Neural-network predictions for known or invented materials (not calculations).

## 1L-SnS₂/Mg (0001)
ML-r²SCAN+rVV10 results
work per unit area to rigidly separate the interface: 7.94 J/m2

## monolayer arsenene on Ru(11-20)
ML-r²SCAN+rVV10 results
work per unit area to rigidly separate the interface: 4.71 J/m2

## monolayer h-BN on Sb(0001)
ML-r²SCAN+rVV10 results
work per unit area to rigidly separate the interface: 0.23 J/m2

## 1L-antimonene/HfN (100)
ML-r²SCAN+rVV10 results
work per unit area to rigidly separate the interface: 1.75 J/m2

## 1L-HfS₂/Al (110)
ML-r²SCAN+rVV10 results
work per unit area to rigidly separate the interface: 0.73 J/m2

## 1L-BiOBr/Ti₂CCl₂
ML-r²SCAN+rVV10 results
work per unit area to rigidly separate the interface: 0.23 J/m2

## 1L-WSi₂N₄/Pt (111)
ML-r²SCAN+rVV10 results
work per unit area to rigidly separate the interface: 0.56 J/m2

## 1L-SnSe₂/NbN (100)
ML-r²SCAN+rVV10 results
work per unit area to rigidly separate the interface: 2.34 J/m2

## 1L-WSSe (Se side down)/Ag (100)
ML-r²SCAN+rVV10 results
work per unit area to rigidly separate the interface: 0.66 J/m2

## 1L-WSe₂/1T-TaS₂
ML-r²SCAN+rVV10 results
work per unit area to rigidly separate the interface: 0.33 J/m2

## 1L-Bi₂Te₃/ZrSiS
ML-r²SCAN+rVV10 results
work per unit area to rigidly separate the interface: 0.31 J/m2

## 1L-PdSe₂/W (110)
ML-r²SCAN+rVV10 results
work per unit area to rigidly separate the interface: 4.88 J/m2

## 1L-PdSe₂/Ru (101̄1)
ML-r²SCAN+rVV10 results
work per unit area to rigidly separate the interface: 4.43 J/m2

## 1L-MoSe₂/PtTe
ML-r²SCAN+rVV10 results
work per unit area to rigidly separate the interface: 0.33 J/m2

## 1L-SnS/In (001)
ML-r²SCAN+rVV10 results
work per unit area to rigidly separate the interface: 0.47 J/m2

## 1L-PbI₂/Cu (110)
ML-r²SCAN+rVV10 results
work per unit area to rigidly separate the interface: 0.52 J/m2

## 1L-arsenene/Pb (111)
ML-r²SCAN+rVV10 results
work per unit area to rigidly separate the interface: 0.41 J/m2

## 1L-ZrS₂/CoSi₂ (111)
ML-r²SCAN+rVV10 results
work per unit area to rigidly separate the interface: 0.63 J/m2

## 1L-PtTe₂/Ru (112̄0)
ML-r²SCAN+rVV10 results
work per unit area to rigidly separate the interface: 3.17 J/m2

## 1L-PtSe₂/ZrC (100)
ML-r²SCAN+rVV10 results
work per unit area to rigidly separate the interface: 0.78 J/m2

## 1L-h-BN/Bi (011̄2)
ML-r²SCAN+rVV10 results
work per unit area to rigidly separate the interface: 0.27 J/m2

## 1L-MoSi₂N₄/CoSi₂ (111)
ML-r²SCAN+rVV10 results
work per unit area to rigidly separate the interface: 0.34 J/m2

## 1L-MoTe₂/Cu₃Au (111)
ML-r²SCAN+rVV10 results
work per unit area to rigidly separate the interface: 0.89 J/m2

## 1L-MoSe₂/NbS₂
ML-r²SCAN+rVV10 results
work per unit area to rigidly separate the interface: 0.36 J/m2

## monolayer GeSe on As(0001)
ML-r²SCAN+rVV10 results
work per unit area to rigidly separate the interface: 0.36 J/m2

## 1L-WSe₂/Ag (111)
ML-r²SCAN+rVV10 results
work per unit area to rigidly separate the interface: 0.64 J/m2

## monolayer GaSe on TaC(100)
ML-r²SCAN+rVV10 results
work per unit area to rigidly separate the interface: 0.61 J/m2

## 1L-WSi₂N₄/NbC (100)
ML-r²SCAN+rVV10 results
work per unit area to rigidly separate the interface: 0.43 J/m2

## monolayer TiS3 on Cr(110)
ML-r²SCAN+rVV10 results
work per unit area to rigidly separate the interface: 5.47 J/m2

## 1L-MoSe₂/Cd (101̄0)
ML-r²SCAN+rVV10 results
work per unit area to rigidly separate the interface: 0.43 J/m2

## monolayer HfS2 on Fe(110)
ML-r²SCAN+rVV10 results
work per unit area to rigidly separate the interface: 1.65 J/m2

## 1L-GaTe/Td-MoTe₂
ML-r²SCAN+rVV10 results
work per unit area to rigidly separate the interface: 0.22 J/m2